Estimates for ideal, clean interfaces

P-6m2 WC(11-20) on Cmcm CaSO4(010) by surrogate r2SCAN+rVV10 (remark: this method failed a lab check: work of separation) => work of separation 0.6 J/m²
Pnma TiSi(110) on Cc Cu2SiS3(010) by surrogate r2SCAN+rVV10 (remark: this method failed a lab check: work of separation) => work of separation 1.4 J/m²
P-1 In4Sn3O12 (001) with a P-3m1 SrMg2Sb2 (0001) overlayer by surrogate r2SCAN+rVV10 => work of separation 2.2 J/m²
Ce(001) on MgAl2O4(001) (spinel structure) by surrogate r2SCAN+rVV10 (remark: this method failed a lab check: a work of adhesion's change between two substrates) => work of separation 1 J/m²
P6_3/mmc Mg (0001) with a P2_1/c Co2Al9 (101) overlayer by surrogate r2SCAN+rVV10 => work of separation 2 J/m²
W (110)/Re-terminated ReB2 (0001) by surrogate r2SCAN+rVV10 (remark: this method has passed no lab check, and failed one on pairs that react) => work of separation 6.9 J/m²
Sc (0001)/PdCoO2 (01−12) by surrogate r2SCAN+rVV10 (remark: this method has passed no lab check, and failed one on pairs that react) => work of separation 4.2 J/m²
F-43m InAs (110) with a P2_13 CoSi (110) overlayer by surrogate r2SCAN+rVV10 (remark: this method failed a lab check: work of separation) => work of separation 1.5 J/m²